The following values are all machine-learning estimates of the named functional's results, rather than calculations or measurements. Some random noise has been added.

What does ML-predicted hybrid DFT (HSE06) give for the binding energy (positive if they attract) (between neutral defects) of a vacancy of N next to Na on B's site in BN (F-43m)? 6.99 eV.
The ML-predicted DFT (r2SCAN) prediction for the interfacial work of separation (both surfaces relaxed, impurity retained by the one that binds it more strongly) of the indium (101)/La-terminated lanthanum oxyorthosilicate (010) (X1 oxyorthosilicate structure) boundary decorated with hydrogen impurities at 2.4e14 cm⁻² (remark: not checked against measurements) is about 0.34 J/m2.
For a system consisting of a defect pair of a C interstitial and a vanadium-for-Si substitution in zinc-blende SiGe (alloy in an ordered configuration), the ML-predicted hybrid DFT (HSE06) binding energy (positive if they attract) (between neutral defects) is about 2.34 eV.
With the ML-predicted hybrid DFT (HSE06) functional, the stepwise interstitial binding energy for one nickel atom in an interstitial position held at a monovacancy with two C substituted in its first shell in diamond cubic Si (Fd-3m) (remark: all defects neutral) works out to about 2.7 eV.
This section concerns the indium (101)/tantalum disilicide (11-21) (C40 structure) interface with 10.4 atoms/nm² of titanium (remark: not checked against measurements), whose relaxed work of adhesion in ML-predicted DFT (r2SCAN) is 2.1 J/m2.
ML-predicted DFT (r2SCAN) puts the energy of segregation (dopant at the optimal interface site minus dopant in the semiconductor) for magnesium substituting for Si at the strontium/silicon (110) interface (remark: an idealized interface) at -3.55 eV.
At the ML-predicted hybrid DFT (HSE06) level, the cumulative binding energy for a vacancy with three N and one Sn on neighbouring lattice sites in diamond-cubic Ge (remark: all defects neutral) is 5.7 eV.
With ML-predicted hybrid DFT (HSE06), the E<sub>bind</sub> (neutral pair from neutral constituents, energy cost of separating the pair) for a pair made of substitutional Co on the Si site and substitutional As on the Si site in zinc blende SiGe (F-43m, ordered alloy phase) is 1.3 eV.
According to ML-predicted DFT (r2SCAN), the segregation energy (minimum dopant energy over interface sites minus its energy within the semiconductor) for one sulfur atom in an interstitial position at an interface site in the osmium/germanium (110) stack (remark: an idealized interface) equals -1.70 eV.
With exchange and correlation described by ML-predicted DFT (r2SCAN), the best-site segregation energy for an interface between Sc3Si5 and silicon (001) containing interstitial hafnium (remark: an idealized interface) is -1.50 eV.
Our ML-predicted hybrid DFT (HSE06) estimate of the association energy (> 0 is attractive) for neutral defects for a defect pair of a substitutional N atom and a substitutional Te atom (NSi–TeSi) in diamond cubic silicon (Fd-3m, #227) is 2.37 eV.
For hafnium at an interstitial site placed at the a-Al2Si2O7-on-germanium (001) interface (remark: an idealized interface; a learned potential made the glass), the best-site segregation energy (interface minus semiconductor interior) expected from ML-predicted DFT (r2SCAN) is -4.99 eV.
When an overlayer of gold (001) on cobalt monosilicide (110) (FeSi structure) with 12.3 oxygen atoms per square nanometre at the buried interface (remark: this method has passed no lab check, and failed one on pairs that react) is treated with ML-predicted r2SCAN+rVV10, the film-substrate work of separation (including relaxation, with the impurity remaining on the surface where it is more stable) is 1.11 J/m2.
Note on the defect in diamond-cubic germanium made by adding ruthenium at an interstitial site to a single BeV defect: attachment energy (one extra neutral interstitial joining a neutral cluster, positive if bound) with ML-predicted hybrid DFT (HSE06) is 3.6 eV.
According to ML-predicted r2SCAN+rVV10, the relaxed work of separation (cost per unit area of detaching the film, with the impurity on the more favourable face) for the iridium (001)/sodium oxide (111) (antifluorite structure) stack with a sheet density of 6.7e14 carbon atoms per cm² between the layers (remark: this method failed a lab check: a work of adhesion's change between two substrates) equals about 1.1 J/m2.
Evaluating the work of separation (relaxed, with the impurity staying on whichever surface gives the lower energy) for an interface holding 0.17 ML of nitrogen between iridium (001) and yttrium orthovanadate (100) (zircon structure) (remark: this method failed a lab check: a work of adhesion's change between two substrates) with ML-predicted r2SCAN+rVV10 gives about 1.2 J/m2.
We report the ML-predicted hybrid DFT (HSE06) pairing energy for neutral defects (isolated defects minus complex) for a defect pair of Y at the Si position and the Ni interstitial in zinc-blende SiGe (ordered mixed crystal) as 1.6 eV.
With the ML-predicted DFT (r2SCAN) functional, the interface segregation energy (lowest-energy interface site minus semiconductor bulk site) for the Al_i defect where ScNiSi (relaxed from COD 1523283) meets silicon (111) (remark: an idealized interface) works out to -0.91 eV.
